| Crystal | Space group | Case | Theory | Remark | ε(+/0) − Ev [eV] |
|---|---|---|---|---|---|
| RbBa2YTe4 | Cmmm | I on Te's site | ML-HSE06 hybrid DFT | further charges may be stable | 2.0 |
| ε-In2S3 | - | barium substitutional on indium | ML-HSE06 hybrid DFT | further charges may be stable | 0.4 |
| AgCd2InS4 | I-42m | Sr on Ag's site | ML-r2SCAN+rVV10 with HSE06 band edges | further charges may be stable | 1.7 |
| cubic ordered ZnS0.25Se0.75 | P-43m | selenium antisite on the zinc site | ML-HSE06 hybrid DFT | further charges may be stable | 0.6 |
| tetragonal Li8N2Te | I4_1md | carbon substitutional on nitrogen | ML-HSE06 hybrid DFT | further charges may be stable | 0.8 |
| triclinic Li2O7W2 | P-1 | rhodium substitutional on lithium | ML-HSE06 hybrid DFT | further charges may be stable | 3.8 |
| Ba2MgWO6 | Fm-3m | La on Ba's site | ML-HSE06 hybrid DFT | further charges may be stable | 3.8 |
| tetragonal As2Be | I4_122 | oxygen substitutional on arsenic | ML-HSE06 hybrid DFT | further charges may be stable | 0.2 |
| ZnTiO3 | R3c | interstitial H | ML-HSE06 hybrid DFT | further charges may be stable | 3.8 |
| CaSn2F6 | P-1 | La on Ca's site | ML-r2SCAN+rVV10 with HSE06 band edges | further charges may be stable | 3.3 |
| BaZrZnSnO6 | Imma | N on O's site | ML-HSE06 hybrid DFT | further charges may be stable | 1.0 |
| orthorhombic BeMg2O3 | Imm2 | oxygen vacancy | ML-r2SCAN with HSE06 band edges | further charges may be stable | 3.6 |
| BaCa2Se3 | P-3m1 | Se vacancy | ML-HSE06 hybrid DFT | further charges may be stable | 2.5 |
| monoclinic Ba2O4Ti | - | arsenic substitutional on oxygen | ML-r2SCAN with HSE06 band edges | further charges may be stable | 2.9 |
| tetragonal P4Zn | P4_12_12 | oxygen substitutional on phosphorus | ML-HSE06 hybrid DFT | further charges may be stable | 0.9 |
| RbBaFe3O6 | C2221 | Ba on Fe's site | ML-r2SCAN with HSE06 band edges | further charges may be stable | 1.5 |
| B | P-1 | Si on B's site | ML-HSE06 hybrid DFT | further charges may be stable | 1.8 |
| tetragonal FPSrZn | P4/nmm | holmium substitutional on zinc | ML-DD-RSH-CAM | further charges may be stable; 4f levels left out | 2.0 |
| tetragonal AgAuF4 | I4/mcm | tellurium substitutional on fluorine | ML-r2SCAN with HSE06 band edges | further charges may be stable | 0.9 |
| Y2Be3Al8C9 | I-4c2 | interstitial Al | ML-r2SCAN with HSE06 band edges | further charges may be stable | 1.0 |
| monoclinic GeO5Y2 | C2/c | germanium vacancy | ML-r2SCAN with HSE06 band edges | further charges may be stable | 2.0 |
| trigonal CsS2Sc | P3_121 | potassium substitutional on cesium | ML-r2SCAN with HSE06 band edges | further charges may be stable | 0.4 |
| Sr2Sn | Pnma | interstitial Li | ML-HSE06 hybrid DFT | further charges may be stable | 0.6 |